Estimated by a model fitted to DFT

Formula & Space group & Case & Method & Remark & Result \\
\hline
c-Si & - & 1NN complex of interstitial Cu with an extra Cl atom between lattice sites & surrogate HSE06 & shallow levels aren't counted & ε(+2/+1) − E_V 0.47 eV \\
HfZrO4 & Pc & Ga_Hf-O_i pair, an ordered alloy & ML-HSE06 & shallow levels aren't counted & location of ε(+2/+1) above the valence band edge 0.65 eV \\
zinc-blende InP & F-43m & first-neighbour pair formed by substitutional Ga on the P site and a single Hf atom replacing In & ML-HSE06 & shallow levels aren't counted & +2/+1 level, VBM-referenced 0.18 eV \\
wurtzite GaN & P63mc & Hf_Ga-Mo_Ga pair & estimated HSE06 & shallow levels aren't counted & ε(+2/+1) above the valence band maximum 2.02 eV \\
diamond & - & nitrogen replacing a carbon atom beside gallium at a carbon site & surrogate HSE06 & shallow levels aren't counted & (0/-1) level measured from the valence band maximum 4.8 eV \\
4H-SiC & - & one C atom in an interstitial position immediately neighbouring one Au atom in place of a host Si atom & ML-estimated HSE06 & shallow levels aren't counted & transition level above valence band (+1/0) 1.03 eV \\
α-quartz SiO2 & - & Ag substituting for Si in the first coordination shell of B occupying one Si site & estimated HSE06 & shallow levels aren't counted & thermodynamic charge transition level (0/-1) from the valence band 1.69 eV \\
β-Si3N4 & P63/m & nearest-neighbor pair of a Be interstitial and C on the N site & ML-HSE06 & shallow levels aren't counted & thermodynamic +1/-1 level above the valence band 4.4 eV \\
hafnon, HfSiO4 & - & In on Hf's site next to Re on Si's site & ML-predicted HSE06 & shallow levels aren't counted & 0/-1 level relative to the VBM 4.66 eV \\
rhombohedral LaAlO3 & - & B_La-Be_Al complex & ML-estimated HSE06 & shallow levels aren't counted & +3/+2 level, VBM-referenced 0.2 eV \\
monoclinic HfO2 & - & Be on Hf's site next to Na on Hf's site & ML-HSE06 & shallow levels aren't counted & transition level above valence band (-1/-2) 1.71 eV \\
monoclinic ZrO2 & P21/c & interstitial O beside Y in place of one Zr atom & surrogate HSE06 & shallow levels aren't counted & energy of the -1/-3 transition above the valence band top 2.65 eV \\
β-Ga2O3 & - & S on the O sublattice with the P_Ga substitutional defect as its nearest neighbour & estimated HSE06 & shallow levels aren't counted & E(+4/+2) − E_VBM 1.03 eV \\
cubic BAs & - & Na_B substitution next to a missing arsenic atom & ML-predicted HSE06 & shallow levels aren't counted & transition level above valence band (0/-1) 0.69 eV \\
alpha-Al2O3 & R-3c & complex of an As_Al substitution and a Ga_Al substitution & surrogate HSE06 & shallow levels aren't counted & energy of the 0/-2 transition above the valence band top 5.99 eV \\
rutile TiO2 & - & F_O substitutional defect paired with a single Ni interstitial at nearest-neighbour distance & ML-HSE06 & shallow levels aren't counted & transition level above valence band (+3/+2) 1.74 eV \\
2H-WS2 & P63/mmc & vacancy on the W sublattice immediately neighbouring substitutional Zr on the W site & ML-predicted HSE06 & shallow levels aren't counted & 0/-1 level, VBM-referenced 0.07 eV \\
wurtzite AlN & P63mc & Sc occupying one Al site as a nearest neighbour of Ca substituting for Al & ML-predicted HSE06 & shallow levels aren't counted & position of the 0/-1 level above the VBM 1.08 eV \\
wurtzite ZnO & - & substitutional Ca on the Zn site in the first coordination shell of the C_O substitutional defect & surrogate HSE06 & shallow levels aren't counted & transition level above valence band (+5/+4) 0.18 eV \\
InGaZnO4 & P2/m & Zn atom occupying an O site beside Lu on the Ga site, an ordered alloy & estimated HSE06 & shallow levels aren't counted & +2/+1 ionization level above the VBM 2.13 eV \\
rutile GeO2 & - & Hf_Ge substitutional defect next to In on the Ge sublattice & ML-HSE06 & shallow levels aren't counted & 0/-1 charge-state transition energy above the VBM 0.38 eV \\
cuprite (Cu2O) & - & As_O substitution paired with a missing Cu atom & ML-predicted HSE06 & shallow levels aren't counted & ε(+2/+1) referenced to the valence band edge 0.45 eV \\
zircon-type ZrSiO4 & - & extra, interstitial Na atom beside interstitial Cl & estimated HSE06 & shallow levels aren't counted & ε(+2/+1) referenced to the valence band edge 2.92 eV \\
wurtzite BeO & P63mc & single Si atom replacing O with the N_O substitutional defect as its nearest neighbour & ML-predicted HSE06 & shallow levels aren't counted & 0/-1 level relative to the VBM 4.36 eV \\
cubic AlAs & - & 1NN complex of one In atom in place of a host Al atom with one Ca atom in place of a host Al atom & surrogate HSE06 & shallow levels aren't counted & 0/-1 charge-state transition energy above the VBM 0.3 eV \\
MgO & Fm-3m & missing oxygen atom beside carbon in place of one magnesium atom & ML-predicted HSE06 & shallow levels aren't counted & E(+4/+3) − E_VBM 2.25 eV \\
zinc-blende BN & - & Mg-on-B substitution and substitutional Cd on the B site side by side & estimated HSE06 & shallow levels aren't counted & -1/-2 charge-state transition energy above the VBM 2.42 eV \\